Surrogate-model predictions

MgO (space group Fm-3m), Cu atom at an interstitial site beside a C atom occupying a Mg site
functional: ML-HSE06
neutral-state association energy: 3.33 eV

bixbyite In2O3 (space group Ia-3), Hf_In-W_In pair
functional: surrogate HSE06
neutral-state association energy: -0.53 eV